Estimates for ideal, clean interfaces

crystal & theory & remark & ideal work of separation (W$_{sep}$) [J/m^2] \\
\hline
tetragonal Ti$_3$Ge(101)/orthorhombic ZrSi(001) & surrogate r2SCAN+rVV10 & - & 3.65 \\
P-3m1 Cs2PtC2(10-10) on I-42m NiSi3P4(101) & surrogate r2SCAN+rVV10 & - & 0.75 \\
hexagonal SrAg$_5$(10$\bar{1}$0)/monoclinic Nb$_2$Se(100) & surrogate r2SCAN+rVV10 & - & 1.39 \\
I4/mmm Ba2PbO4(001) on F-43m NbRuSb(110) & surrogate r2SCAN+rVV10 & - & 2.47 \\
rutile-type IrO$_2$(100)/cubic Laves phase MgCu$_2$(111) & surrogate r2SCAN+rVV10 & - & 4.37 \\
full-Heusler Co$_2$FeAl(110)/tetragonal Ta$_2$Se(001) & surrogate r2SCAN+rVV10 & - & 1.07 \\
Chevrel-phase Mo$_3$Te$_4$(10$\bar{1}$1)/β-Co(100) & surrogate r2SCAN+rVV10 & - & 1.7 \\
tetragonal Ti$_5$Te$_4$(100)/tetragonal ZrS(001) & surrogate r2SCAN+rVV10 & - & 0.38 \\
cubic HfN(100)/tetragonal SnF$_4$(001) & surrogate r2SCAN+rVV10 & this method failed a lab check: work of separation & 2.33 \\
orthorhombic Cr$_3$C$_2$(100)/sulvanite-type Cu$_3$VSe$_4$(100) & surrogate r2SCAN+rVV10 & this method failed a lab check: work of separation & 1.99 \\
F-43m CdTe(111)B on P63mc PbI2(0001) & surrogate r2SCAN+rVV10 & - & 0.22 \\
I4/mmm ZrAl3(001) on P63/m Nb3Te4(10-10) & surrogate r2SCAN+rVV10 & - & 1.46 \\